Neural-network predictions for possibly hypothetical materials (not simulated directly).

ML-DFT (r2SCAN) run on Co₀.₇Zr₀.₃ amorphous alloy (remark: a learned potential made the glass) finished: mass per unit volume = 8.1 g/cm³
ML-DFT (r2SCAN) run on KRa₂PaO₅ in Immm, No. 71 finished: effective mass of holes = 1.9 m₀
ML-DFT (r2SCAN) run on PdTl₂ (110) in I4/mcm, No. 140 finished: work function = 3.8 eV
ML-DFT (r2SCAN) run on MgS (112̄0) in P3m1, No. 156, from the bulk band edges finished: E_vac − E_VBM = 6.8 eV
ML-HSE06+D3 run on Na₂Cu₂BaBi₂ in R3̄m, No. 166 finished: estimated energy band gap = 0.1 eV
ML-r2SCAN+rVV10 with HSE06 band edges run on Cd(101̄0) contact to 1L MoSSe (Se side down) (remark: this method failed a lab check) finished: Schottky barrier height for electrons = 0.7 eV
ML-DFT (r2SCAN) run on VNi2Ga on Ga2AsSb(001) finished: interfacial energy per unit area (γ_int) = 0.7 J/m2
ML-DFT (r2SCAN) run on Rb₃BiSe₃ (110) in P2₁3, No. 198 finished: surface formation energy = 0.2 J/m2
ML-r2SCAN+rVV10 run on C5H4MnN2O5 in P21 finished: me* = 8 m₀
ML-HSE06 with spin-orbit coupling where it matters, averaged at 300 K, over all directions run on CaPIN₂ in Pban, No. 50 finished: HSE06 mean hole effective mass mh* = 1.3 m₀
ML-hybrid DFT (HSE06) run on YAl2CuSiTe3 in Imm2, Zr on Y's site (remark: further charges may be stable) finished: charge-state transition level (0/-) referenced to the VBM = 1.1 eV
ML-DFT (r2SCAN) run on NaReF8 in P4/nmm (remark: without LO-TO splitting) finished: highest optical phonon frequency at Γ = 766 cm-1
ML-r2SCAN+rVV10 run on a-Ta₀.₅₃Ti₀.₁₇W₀.₁₅Te₀.₁₅O₂.₄₁₅ (remark: a learned potential made the glass) finished: formation energy per atom = -2.7 eV atom⁻¹
ML-DFT (r2SCAN) run on Y₃Sc₂Al₃Cr₂Pt₃O₂₁ in Pbam, No. 55 finished: estimated energy band gap = 1.8 eV
ML-HSE06 + SOC run on interface of AlAs₀.₀₆₂₅Sb₀.₉₃₇₅ with Al₀.₅Ga₀.₅Sb, strained to InAs (001) (remark: this method failed a lab check) finished: hole barrier from AlAs₀.₀₆₂₅Sb₀.₉₃₇₅ into Al₀.₅Ga₀.₅Sb = -0.3 eV
ML-r2SCAN with HSE06 band edges run on GaAl31N32 in P-43m, Te on N's site, in the growth that favours it most (remark: further charges may be stable) finished: E_form (EF at midgap) = 4.4 eV
ML-r2SCAN with HSE06's shift run on amorphous Zr43La28Nb15Hf14 oxide (remark: a learned potential made the glass; this method failed a lab check) finished: estimated Tauc gap energy ET = 4.7 eV
an ML model of a dielectric-dependent hybrid + SOC run on Sr0.5Pb0.5SnO3/CaSnO3 on SrHf0.5Sn0.5O3(001) (remark: this method failed a lab check) finished: hole barrier from Sr₀.₅Pb₀.₅SnO₃ into CaSnO₃ = 1.1 eV
an ML model of the study of adsorption in HSE06+D4 (starting from r2SCAN's structures) run on HfTiPd₄ (010) in C2/m, No. 12 finished: F* adsorption energy ΔE_ads (hybrid DFT, HSE06+D4) = -2.1 eV
ML-hybrid DFT (HSE06) run on Zr₂Mn₃GeO₁₂ in Cmm2, No. 35 finished: estimated energy band gap = 2.3 eV
ML-DFT (r2SCAN) run on Ge₃Ru₃O₁₁ (100) in Pn3̄, No. 201 finished: surface formation energy = 1.4 J/m2
ML-r2SCAN+rVV10 with HSE06 band edges run on ZrCoBi(110)/La₂O₂Se(0001) interface, lattice match 2 finished: hole barrier from ZrCoBi into La₂O₂Se = 1.6 eV
ML-r2SCAN with hybrid band edges run on amorphous Ga0.7Al0.3O1.09N0.27 on InGaAs2 (remark: a learned potential made the glass; this method failed a lab check) finished: electron barrier from InGaAs₂ into Ga₀.₇Al₀.₃O₁.₀₉N₀.₂₇ = 1.1 eV
ML-hybrid DFT (HSE06) run on MgBeMo₂N₄ in R3m, No. 160 finished: estimated energy band gap = 1.2 eV